ML-HSE06+D3 gives InAl7Sb8 (space group F-43m) an estimated E_gap of 1.54 eV.
ML-GW (G0W0@r2SCAN) gives FeSn2(AsO3)2 (space group C2/m) an estimated E_gap of 1.65 eV.
ML-DD-RSH-CAM with spin-orbit coupling gives Ca4Mg3ZnO8 (space group P1) an estimated E_gap of 6.71 eV.
ML-DFT-HSE06 predicts that YZrCoNiSb2 (space group C2) has an estimated E_gap of 0.99 eV.
ML-DFT-HSE06 predicts that Ca2ScGaS5 (space group Cmc21) has an estimated E_gap of 2.85 eV.
ML-DD-r2SCANH with spin-orbit coupling predicts that CdMg3Se4 (space group P-43m) has an estimated E_gap of 3.78 eV.
ML-DFT-HSE06 gives CaAg2F5 (space group Pbcn) an estimated E_gap of 0.15 eV.
ML-DD-r2SCANH with spin-orbit coupling predicts that NaBi5Nb4O18 (space group Cm) has an estimated E_gap of 4.17 eV.
an ML model of an optimally tuned hybrid with spin-orbit coupling predicts that ZnZrSe3 (space group P-3m1) has an estimated E_gap of 1.12 eV.
ML-DFT-HSE06 gives BaP10 (space group Cmc21) an estimated E_gap of 1.88 eV.
ML-DD-r2SCANH with spin-orbit coupling predicts that Mg6Si32Sn2W (space group C2/m) has an estimated E_gap of 0.63 eV.
ML-DFT-HSE06 predicts that La2Mg2ScGaTe6 (space group P1) has an estimated E_gap of 0.98 eV.